# Machine-learning estimates for known or invented materials (not first-principles results)

compound, symmetry, case, theory, remark, result
CuHg3Pd, "P1, no. 1", -, ML-r²SCAN, -, bulk modulus K 73 GPa
AsSe6IH6, "P2/c, no. 13", -, ML-r²SCAN+rVV10, -, hole effective mass 1.56 mₑ
RuSn(PO4)2, P21/m, -, ML-HSE06, -, high-frequency dielectric constant ε∞ 3.32
LaAuGa2, "Cmcm, no. 63", "Au_Ga + Ga_Au antisite pair, charge: 0", ML-r²SCAN, -, close anti-site pair energy 0.21 eV
Zr3N4, Fd-3m, -, ML-r²SCAN, -, high-frequency dielectric constant ε∞ (r2SCAN) 9.1
"crystalline RuW/a-Al2O3 gate stack, with 2 O/nm² at the interface", -, -, ML-r²SCAN, a learned potential made the glass; this method failed a lab check, effective workfunction Φ_eff 4.59 eV
ZnCdPb6W8O32, P-1, -, ML-DD-r²SCANH with spin-orbit coupling, -, predicted electronic band gap 4.37 eV
(10-10) Nb3N2 surface, "P63/mmc, no. 194", -, ML-r²SCAN, -, vacuum work function 4.02 eV
Y2O2S, Immm, (103) surface, ML-r²SCAN, -, VBM depth below vacuum 5.09 eV
Pt4SiB, C2/m, -, ML-r²SCAN, -, rigidity modulus 53 GPa
La4Ga2N, "I4/m, no. 87", -, ML-r²SCAN, -, formation energy -0.81 eV per atom
(11-23) NaHo2O surface, "R-3m, no. 166", -, ML-r²SCAN, -, γ_surf 0.61 J m-2
"Ti–Si–N glass (24 at.% Ti, 17 at.% Si and 59 at.% N, 3.314 g/cc)", -, -, ML-r²SCAN+rVV10, a learned potential made the glass, E-modulus 307 GPa
amorphous Ge20Si23S47Te10, -, -, an ML model of a learned potential, -, dens. 2.64 g/cm3
Ti3GaN, "Pm-3m, no. 221", -, ML-r²SCAN, -, rigidity modulus 58 GPa
Ba5SeS4, I4/mmm, "S and Se on each other's sites, charge: 0", ML-r²SCAN, -, close anti-site pair energy 0.01 eV
CaV5Pd6, P4/mmm, (216) surface, ML-r²SCAN, -, vacuum work function 3.91 eV
Cu(001)/MgF2(100) stack, -, -, ML-r²SCAN+rVV10 with HSE06 band edges, -, electron injection barrier 2.56 eV
Ta8V5Ga3MoW, Cccm, -, ML-PBEsol, -, predicted electronic band gap 0.00 eV
Mg30NiVO32, P4/mmm, (110) surface, ML-r²SCAN+U+rVV10, -, VBM depth below vacuum 2.95 eV
AlxGa1−xSb (x = 0.5625)/In0.5Al0.0625Ga0.4375As grown on GaP0.125Sb0.875(001), -, -, ML-HSE06+SOC, this method failed a lab check, barrier height for electrons going from Al0.5625Ga0.4375Sb to In0.5Al0.0625Ga0.4375As -1.09 eV
"niobium silicon aluminum oxide glass (Si/(Nb+Si+Al) = 0.42, Al/(Nb+Si+Al) = 0.07)", -, -, ML-r²SCAN with HSE06's shift, a learned potential made the glass; this method failed a lab check, predicted Tauc gap energy ET 4.49 eV
LaSn2Te3, Pbam, -, "ML-r²SCAN, from the Fermi surface", -, average plasma frequency ωp 2.44 eV
CdS1−xSex (x = 0.5)/GaAs1−xSbx (x = 0.6875) grown on GaSb(001), -, -, ML-HSE06+SOC, this method failed a lab check, barrier height for holes going from CdS0.5Se0.5 to GaAs0.3125Sb0.6875 -1.51 eV
Cu(001)/ZnAl2O4(001) stack, -, -, ML-r²SCAN+rVV10 with HSE06 band edges, -, electron injection barrier 2.42 eV
HoAgTe2, "P-421m, no. 113", -, ML-r²SCAN+rVV10, -, bulk modulus K 49.6 GPa
(001) Sb2OCl8 surface, "C2/c, no. 15", -, ML-r²SCAN+rVV10, -, VBM depth below vacuum 8.35 eV
trigonal Zr5Te6(10-10)/cubic CsPbBr3(100) stack, -, -, ML-r²SCAN+rVV10 with HSE06 band edges, this method failed a lab check, electron injection barrier 0.13 eV
hexagonal CaIn2P2(10-10)/rhombohedral Cs2O(0001) interface, -, -, ML-r²SCAN+rVV10, this method failed a lab check, work of separation per unit area 0.39 J m-2
"Zr–Si–B–P glass (43 at.% Zr, 24 at.% Si, 22 at.% B and 11 at.% P)", -, -, ML-r²SCAN, a learned potential made the glass, per-atom formation energy -0.63 eV per atom
"SiB glass (atomic ratio Si:B = 7:93, 2.985 g/cc)", -, -, ML-r²SCAN+rVV10, a learned potential made the glass, per-atom formation energy 0.31 eV per atom
orthorhombic GeAsSe(001)/tetragonal CuGaS2(110) interface, -, -, ML-r²SCAN+rVV10, this method failed a lab check, work of separation per unit area 0.29 J m-2